{"formula": "amorphous Al37Ca35B28 oxynitride with 50% N", "xc": "ML-r²SCAN with HSE06's shift", "remark": "a learned potential made the glass; this method failed a lab check", "predicted Tauc gap [eV]": 4.26}
{"formula": "Mn₄CdGe₃Pt₃S₈", "sg": "P1", "xc": "ML-r²SCAN", "hole mass [m_e]": 1.15}
{"formula": "Hf2Cu5Zn5", "sg": "Pmmm", "xc": "ML-r²SCAN", "formation energy [eV per atom]": -0.18}
{"formula": "bilayer ZrI₂", "xc": "ML-r²SCAN+rVV10", "remark": "this method failed a lab check", "work of separation [J/m²]": 0.250}
{"formula": "cesium telluride (Cs₂Te₃)", "sg": "Cmc2₁", "case": "H in an interstitial position", "xc": "ML-HSE", "remark": "further charges may be stable", "transition level above valence band (+1/0) [eV]": 0.79}
{"formula": "W₃Cr₂GeSi₃ (201) surface", "sg": "C2", "xc": "ML-RPBE", "adsorption energy of N by RPBE [eV]": -1.11}
{"formula": "barium silver zirconium fluoride (BaAg₂ZrF₈)", "sg": "P2/m", "xc": "ML-r²SCAN", "mean electron effective mass [electron masses]": 0.66}
{"formula": "Fe₅Si₃ on top of 4H-SiC(0001)", "xc": "ML-r²SCAN with HSE06 band edges", "remark": "this method failed a lab check", "electron barrier [eV]": 1.29}